Machine-learning estimates, not calculations

Within ML-predicted r2SCAN+rVV10, Im-3m Cs(110) on top of P6/mmm LaCu2(0001) is found to have a work of separation of 0.9 J/m2.
Pm-3m YAg(110) on top of Cmc21 Al4CO4(110) was studied in ML-predicted r2SCAN+rVV10 (remark: this method failed a lab check: work of separation), where its work of separation equals 1.64 J/m2.
Within ML-predicted r2SCAN+rVV10, Aem2 Ta3S2(010) on Cmcm NiB(010) is found to have a work of separation of 0.74 J/m2.
I4/mcm Ir3Si(001) on top of Pm-3m PrMg(100) was studied in ML-predicted r2SCAN+rVV10, where its work of separation equals 4.25 J/m2.
Fm-3m Pt(110) on top of P63mc CdSe(11-20) was studied in ML-predicted r2SCAN+rVV10 (remark: this method failed a lab check: work of separation), where its work of separation equals 1.92 J/m2.
Within ML-predicted r2SCAN+rVV10, Pnma YScO3(100) on top of R3c BiFeO3(11-20) is found to have a work of separation of 2.83 J/m2.
Within ML-predicted r2SCAN+rVV10, HfSiO4(101) covered by Ir(001) (remark: this method failed a lab check: a work of adhesion's change between two substrates) is found to have a work of separation of 1.83 J/m2.
Fm-3m Pb(100) on P-4m2 Si3Ge(112) [diamond structure (110)] was studied in ML-predicted r2SCAN+rVV10 (remark: this method failed a lab check: work of separation), where its work of separation equals 1.37 J/m2.
I4/mmm NbPd3(112) on R-3 ZnSnF6(01-12) was studied in ML-predicted r2SCAN+rVV10 (remark: this method failed a lab check: work of separation), where its work of separation equals 1.04 J/m2.
Within ML-predicted r2SCAN+rVV10, Pm-3m RuAl(110) on top of P6/mmm NbB2(10-11) is found to have a work of separation of 4.28 J/m2.
Pm-3m Fe4N(100) on top of Fm-3m KH(110) was studied in ML-predicted r2SCAN+rVV10 (remark: this method failed a lab check: work of separation), where its work of separation equals 1.05 J/m2.
Within ML-predicted r2SCAN+rVV10, Pmmn Ag3Sn(100) on top of Pm-3m ScPt(110) is found to have a work of separation of 1.99 J/m2.
Within ML-predicted r2SCAN+rVV10, P-62m TaN(10-11) on top of R-3m HgIn(01-12) is found to have a work of separation of 1.6 J/m2.
P63/mmc Lu(0001) on top of P63/mmc Mg(0001) was studied in ML-predicted r2SCAN+rVV10, where its work of separation equals 2.01 J/m2.
Within ML-predicted r2SCAN+rVV10, Fd-3m YNi2(111) on top of P-6m2 WC(11-20) is found to have a work of separation of 4.05 J/m2.
Within ML-predicted r2SCAN+rVV10, KCl(110) covered by Os(0001) (remark: this method failed a lab check: a work of adhesion's change between two substrates) is found to have a work of separation of 0.58 J/m2.